Machine-learning estimates, not calculations

MoS2(0001) (P6_3/mmc)/CuRhO2(10-14) (R-3m) junction
functional: ML-estimated r2SCAN+rVV10
separation work: 0.36 J/m2

Re(0001) (P6_3/mmc)/Ta5Si3(101) (I4/mcm) junction
functional: ML-estimated r2SCAN+rVV10
separation work: 5.18 J/m2

Na3AgO2(001) (Ibam)/Si(100) (Fd-3m) junction
functional: ML-estimated r2SCAN+rVV10
separation work: 1.59 J/m2

ZrTe(11-20) (P-6m2)/Hf5Si3(0001) (P6_3/mcm) junction
functional: ML-estimated r2SCAN+rVV10
separation work: 2.7 J/m2

P4/mmm PdHg(111) on Fm-3m Pt(110)
functional: ML-estimated r2SCAN+rVV10
separation work: 3.4 J/m2

Y2SiO5(−111)–Zn(0001) interface
functional: ML-estimated r2SCAN+rVV10
remark: this method failed a lab check: a work of adhesion's change between two substrates
ideal work of separation (W_sep): 0.75 J/m2

Pd(100) (Fm-3m)/YOF(0001) (R-3m) junction
functional: ML-estimated r2SCAN+rVV10
remark: this method failed a lab check: work of separation
separation work: 0.54 J/m2

BeAl2O4(101)–Hf(0001) interface
functional: ML-estimated r2SCAN+rVV10
remark: this method failed a lab check: a work of adhesion's change between two substrates
ideal work of separation (W_sep): 2.28 J/m2

Au(100) (Fm-3m)/Re(10-11) (P6_3/mmc) junction
functional: ML-estimated r2SCAN+rVV10
separation work: 3.7 J/m2

Sr(0001) (P6_3/mmc)/Ti3Al(0001) (P6_3/mmc) junction
functional: ML-estimated r2SCAN+rVV10
separation work: 1.89 J/m2

Fm-3m LaS(100) on P-3m1 BaMg2Sb2(0001)
functional: ML-estimated r2SCAN+rVV10
remark: this method failed a lab check: work of separation
separation work: 0.97 J/m2

TaSb2(20-1) (C2/m)/Cu2CdGeTe4(110) (I-42m) junction
functional: ML-estimated r2SCAN+rVV10
remark: this method failed a lab check: work of separation
separation work: 0.81 J/m2

ScS(100) (Fm-3m)/ZrSiSe(001) (P4/nmm) junction
functional: ML-estimated r2SCAN+rVV10
separation work: 1.12 J/m2

BN(110) (F-43m)/Si(110) (Fd-3m) junction
functional: ML-estimated r2SCAN+rVV10
separation work: 1.34 J/m2

PdCoO2(0001) (R-3m)/RbAu(110) (Pm-3m) junction
functional: ML-estimated r2SCAN+rVV10
remark: this method failed a lab check: work of separation
separation work: 1.74 J/m2

MoP2(010) (Cmc2_1)/TaN(10-10) (P-6m2) junction
functional: ML-estimated r2SCAN+rVV10
separation work: 0.71 J/m2